Properties predicted by machine learning for materials that may not exist (not simulated directly)

We ran ML-r²SCAN with HSE06 band edges on a PdPb₂/AlGaN₂(101̄0) stack (remark: this method failed a lab check) and found that its n-type SBH is 2.1 eV.

When an IrSn₂/GaAs(110) stack is calculated with ML-r²SCAN with HSE06 band edges (remark: this method failed a lab check), the n-type SBH is 0.8 eV.